Estimated by a model fitted to DFT

Ibam Ti6Ge5(011) on R-3m RbLaO2(0001)
functional: ML-predicted r2SCAN+rVV10
remark: this method failed a lab check: work of separation
work of separation per unit area: 0.4 J/m^2

P63/mmc Nb2AlC(10-10) on P63/mmc NbSe2(0001)
functional: ML-predicted r2SCAN+rVV10
work of separation per unit area: 1.4 J/m^2

Si(111) [Fd-3m]/TlSbTe2(0001) [R-3m]
functional: ML-predicted r2SCAN+rVV10
work of separation per unit area: 0.7 J/m^2

FeCo(110) [Pm-3m]/ThNi2(10-10) [P6/mmm]
functional: ML-predicted r2SCAN+rVV10
work of separation per unit area: 3.8 J/m^2

VRh3(110) [Pm-3m]/VNi3(101) [I4/mmm]
functional: ML-predicted r2SCAN+rVV10
work of separation per unit area: 5.4 J/m^2

BaSe3(100) [P-42_1m]/Li2O(111) [Fm-3m]
functional: ML-predicted r2SCAN+rVV10
work of separation per unit area: 0.3 J/m^2

Dy(10-10) [P6_3/mmc]/Ba2HfS4(001) [I4/mmm]
functional: ML-predicted r2SCAN+rVV10
remark: this method failed a lab check: work of separation
work of separation per unit area: 1.1 J/m^2

LiPd(0001) [P-6m2]/ScTaO4(110) [P2/c]
functional: ML-predicted r2SCAN+rVV10
remark: this method failed a lab check: work of separation
work of separation per unit area: 1.1 J/m^2

Pm-3n Cr3Si(100) on Fd-3m Pd13Te3(100)
functional: ML-predicted r2SCAN+rVV10
work of separation per unit area: 4.3 J/m^2

Pt(001) on polar orthorhombic hafnia-structured HfO2(100)
functional: ML-predicted r2SCAN+rVV10
remark: this method failed a lab check: a work of adhesion's change between two substrates
interface separation energy: 1.5 J/m^2

Pb(001) on ZrC(001)
functional: ML-predicted r2SCAN+rVV10
remark: this method has passed no lab check, and failed one on pairs that react
interface separation energy: 1 J/m^2

Bi2MoO6(100) [Pca2_1]/Na2S5(110) [Pnma]
functional: ML-predicted r2SCAN+rVV10
work of separation per unit area: 0.5 J/m^2

I-4 Cu2ZnSnS4(001) on R-3m RbLaO2(10-14)
functional: ML-predicted r2SCAN+rVV10
work of separation per unit area: 1.1 J/m^2

BaTiO3(110) [P4mm]/Ga2AsP(112) [P-4m2] [zincblende (110)]
functional: ML-predicted r2SCAN+rVV10
work of separation per unit area: 1.3 J/m^2

NiAl(110) [Pm-3m]/LaRu2(110) [Fd-3m]
functional: ML-predicted r2SCAN+rVV10
work of separation per unit area: 3.1 J/m^2

BaNb4O6(001) [P4/mmm]/Pd3Sn(111) [Pm-3m]
functional: ML-predicted r2SCAN+rVV10
work of separation per unit area: 1.4 J/m^2